# Machine-learning estimates for materials that may not exist (not simulated directly)

Al(001) on top of orthorhombic perovskite-type NaTaO3(120) was studied in ML-r²SCAN+rVV10 (remark: this method failed a lab check), where its separation work equals 0.9 J m⁻².